Se solute in Cu at 600 K by ML-r2SCAN => ΔG_seg (bulk → GB) -0.81 eV
Co3Pb3Se3S2F5 [P21], at 300 K by ML-r2SCAN => lattice thermal conductivity κ_pure of isotopically pure material 0.84 W/m·K
La₂Ag₆Sn₉Se₁₃S₂ [P3̄m1] by ML-r2SCAN => G-modulus 23.5 GPa
amorphous Si64Ta36 oxynitride with 21% N by ML-r2SCAN (remark: a learned potential made the glass) => predicted band gap (tail states included) 2.63 eV
Mg₂MnWO₆ [P6₃/m] by ML-r²SCAN+rVV10 => bulk modulus B0 140 GPa
Ni₂ZnB₂S₆ [P2₁/c] by ML-HSE06 => predicted band gap Eg 2.05 eV
amorphous Si28Te64Se8 by ML-r²SCAN+rVV10 (remark: a learned potential made the glass) => density 4.45 g/cm^3
C₁₀H₁₄Br₂CoN₂O₂ [P1̄] by ML-r²SCAN+rVV10 => enthalpy of formation -0.27 eV per atom
Hf₄AgC₃ [P6₃/mmc] by ML-r2SCAN (remark: without LO-TO splitting) => highest phonon wavenumber at q = 0 (without LO–TO splitting) 624 cm^-1
PoB₄TeF₁₂ [P2₁/c] by ML-r²SCAN and r²SCAN+rVV10 => electronic dielectric constant 2.63
Ti solute in Mo at 600 K by ML-r2SCAN => ΔG_seg (bulk → GB) -0.10 eV
CuIn₅Te₈ [P4̄2m], (001) facet, from the bulk band edges by ML-r²SCAN+rVV10 => ionization energy 5.18 eV
Li3Zn2In3O4Te4 [P21/m] by ML-r²SCAN+rVV10 => enthalpy of formation -1.28 eV per atom
LaAlF₆ [Fm3̄m], (210) facet, from the bulk band edges by ML-r2SCAN => ionization energy 9.83 eV
amorphous Ge22Te68Sb10 by ML-r²SCAN+rVV10 (remark: a learned potential made the glass) => density 5.55 g/cm^3
strontium pyrophosphate [Imma], substitutional N impurity at the O site (NO), at the defect's most favorable μ limit by ML-r²SCAN with HSE06 band edges (remark: further charges may be stable) => defect formation energy at mid-gap 0.86 eV